These calculated values have been blurred a little, so none is exact.

We report the approximate hybrid DFT (HSE06) metastable (2-/3-) triple acceptor level below the conduction band for the Mg$_{Zr}$–F$_{i}$ complex in monoclinic ZrO$_{2}$ (remark: Mg_Zr–F_i can rearrange into a lower defect) as about 3.17 eV.
The approximate DFT (r2SCAN) functional places the metastable (3+/2+) triple donor level above the valence band for the Si$_{C}$–C$_{i}$ complex in 4H-SiC (remark: Si_C–C_i(+2) has rearranged away from the named sites) at about 0.27 eV.
In the approximate DFT (r2SCAN) description of migration of the Sn$_{Al}$–V$_{Al}$ pair in Al, the activation energy of the diffusion coefficient is 1.27 eV.
Entry for diffusion of interstitial Ag in bulk 2H-WS$_{2}$ (+1 charge state): approximate DFT (r2SCAN) migration energy for two-dimensional diffusion in the (0 0 1) plane = 0.38 eV.
The approximate DFT (r2SCAN) functional places the (4+/3+) transition level above the valence band for Hf on Si's site next to Si on N's site in beta-Si3N4 (P63/m) (remark: Hf_Si–Si_N(+4) may not be converged; Hf_Si–Si_N(+3) may not be converged) at about 0.1 eV.
The approximate DFT (r2SCAN) number for the (1+/0) donor level above the valence band of As on N's site next to B on Ga's site in wurtzite GaN (P63mc) is 0.41 eV.
The value we adopt for the approximate r2SCAN+rVV10 with HSE06 band edges electron barrier from SnS into Ca(OH)$_{2}$ of 1L-Ca(OH)$_{2}$/1L-SnS is 1.58 eV.
As for amorphous Hf0.6Al0.4O1.8 on AlGaAs2 (remark: a learned potential made the glass; this method failed its lab check), the hole tunneling barrier with approximate r2SCAN with hybrid band edges comes out at about 3.73 eV.
The approximate DFT (r2SCAN) value of the solute segregation energy ΔE$_{seg}$ referenced to a bulk-like site in Si for the Si$_{0.5}$Ge$_{0.5}$/Si(001) heterostructure with an interfacial Ge or Si atom replaced by Be (1.69·10¹⁴ at./cm²) (remark: the alloy is an ordered stand-in) is -0.57 eV.
In the case of ZrNBr on ZrSe3, the electron barrier from ZrSe$_{3}$ into ZrNBr from approximate r2SCAN+rVV10 with HSE06 band edges is 0.2 eV.
What does approximate DFT (r2SCAN) give for the unrelaxed interfacial separation energy per unit area of the interface between crystalline Ni$_{3}$Cd and a-HfO$_{2}$, interfacial oxygen 2 nm⁻² (remark: a learned potential made the glass)? about 1.8 J m⁻².
At the approximate PBE0 level, the (0/1-) acceptor level above the valence band for Al on Ga's site next to Li on Ga's site in β-Ga2O3 (C2/m) is about 1.42 eV.
We consider the junction between In$_{x}$Al$_{1-x}$P (x = 0.4375) and AlP$_{1-x}$Sb$_{x}$ (x = 0.3125), strained to In$_{0.5625}$Al$_{0.4375}$P (001), for which the approximate HSE06+SOC electron barrier from In$_{0.4375}$Al$_{0.5625}$P into AlP$_{0.6875}$Sb$_{0.3125}$ is 0.0 eV.
For the La$_{Hf}$–La$_{Hf}$ complex in m-HfO$_{2}$ (remark: the host may rearrange around La_Hf–La_Hf(0)), the E$_{b}$ (La$_{Hf}$[0] + La$_{Hf}$[0] → (La$_{Hf}$–La$_{Hf}$)[0], positive if bound) expected from approximate PBE0 is 0.84 eV.
In the case of the S$_{Si}$–F$_{i}$ complex in Si, the E$_{b}$ (E$_{F}$ at the CBM, positive if bound) from approximate hybrid DFT (HSE06) is about 1.60 eV.
System: the Si$_{Al}$–Zn$_{Al}$ complex in sapphire (Al$_{2}$O$_{3}$); functional: approximate hybrid DFT (HSE06); (1+/0) donor level above the valence band: about 0.30 eV.
